Estimates for ideal, clean interfaces

| compound | method | remark | interface separation energy [J m-2] |
|---|---|---|---|
| P63/mmc NiSb(0001) on P-3m1 ZrTe2(0001) | surrogate r²SCAN+rVV10 | - | 1.97 |
| Nb<sub>2</sub>Se<sub>3</sub> (10-1) (P2<sub>1</sub>/m) grown on BaSnO<sub>3</sub> (110) (Pm-3m) | surrogate r²SCAN+rVV10 | this method failed a lab check: work of separation | 0.87 |
| In (001) (I4/mmm) grown on Sr<sub>3</sub>SiO (010) (Pnma) | surrogate r²SCAN+rVV10 | this method failed a lab check: work of separation | 1.28 |
| Na<sub>2</sub>Se (111) (Fm-3m) grown on Li<sub>2</sub>PdO<sub>2</sub> (001) (Immm) | surrogate r²SCAN+rVV10 | - | 0.41 |
| P63/mmc Ti2GaN(0001) on Pnma YScO3(001) | surrogate r²SCAN+rVV10 | this method failed a lab check: work of separation | 2.72 |
| Fm-3m Au(111) on Immm CsS(010) | surrogate r²SCAN+rVV10 | this method failed a lab check: work of separation | 0.66 |
| TiAl (101) (P4/mmm) grown on Mn<sub>2</sub>Au (001) (I4/mmm) | surrogate r²SCAN+rVV10 | - | 3.26 |
| LuRh<sub>2</sub> (100) (Fd-3m) grown on Pb (100) (Fm-3m) | surrogate r²SCAN+rVV10 | - | 2.54 |
| TmMg (100) (Pm-3m) grown on SiGe (110) (F-43m) | surrogate r²SCAN+rVV10 | this method failed a lab check: work of separation | 3.15 |
| LiZn (110) (Fd-3m) grown on Ti<sub>3</sub>Se<sub>4</sub> (10-10) (P6<sub>3</sub>/m) | surrogate r²SCAN+rVV10 | - | 1.21 |
| Li (100) (Im-3m) grown on Fe<sub>2</sub>O<sub>3</sub> (10-11) (R-3c) | surrogate r²SCAN+rVV10 | this method failed a lab check: work of separation | 3.34 |
| PtCoO<sub>2</sub> (01-12) (R-3m) grown on PrHg (100) (Pm-3m) | surrogate r²SCAN+rVV10 | - | 3.5 |
| I-42m Cu2HgSiTe4(001) on Fd-3m MgRh2O4(100) | surrogate r²SCAN+rVV10 | - | 1.47 |
| ZrTe<sub>5</sub> (010) (Cmcm) grown on Re (0001) (P6<sub>3</sub>/mmc) | surrogate r²SCAN+rVV10 | - | 1.39 |
| PtSi (101) (Pnma) grown on Rh (100) (Fm-3m) | surrogate r²SCAN+rVV10 | - | 4.05 |
| Fm-3m Rb2O(111) on P-3m1 CaCd2Sb2(01-11) | surrogate r²SCAN+rVV10 | - | 0.32 |
| P63/mmc Mo2GaC(0001) on Pm-3m LaCd(111) | surrogate r²SCAN+rVV10 | - | 2.97 |
| Co<sub>2</sub>FeAl (100) (Fm-3m) grown on V<sub>6</sub>Si<sub>5</sub> (010) (Ibam) | surrogate r²SCAN+rVV10 | - | 4.64 |
| Ca<sub>2</sub>Ge (001) (Pnma) grown on SiO<sub>2</sub> (100) (I-42d) | surrogate r²SCAN+rVV10 | - | 3.09 |
| ZnGa<sub>2</sub>O<sub>4</sub> (100) (Fd-3m) grown on Pb<sub>2</sub>OClF (010) (Cmme) | surrogate r²SCAN+rVV10 | - | 0.97 |
| CaTi<sub>2</sub>O<sub>4</sub> (001) (Cmcm) grown on Zr<sub>5</sub>Te<sub>4</sub> (110) (I4/m) | surrogate r²SCAN+rVV10 | - | 0.91 |
| W<sub>2</sub>C (101) (Pbcn) grown on LuVO<sub>4</sub> (100) (I4<sub>1</sub>/amd) | surrogate r²SCAN+rVV10 | this method failed a lab check: work of separation | 1.82 |
| P-6m2 NbN(10-10) on F-43m TbNiSb(100) | surrogate r²SCAN+rVV10 | this method failed a lab check: work of separation | 1.94 |
| HfB<sub>2</sub> (11-20) (P6/mmm) grown on WSe<sub>2</sub> (0001) (P6<sub>3</sub>/mmc) | surrogate r²SCAN+rVV10 | this method failed a lab check: work of separation | 0.8 |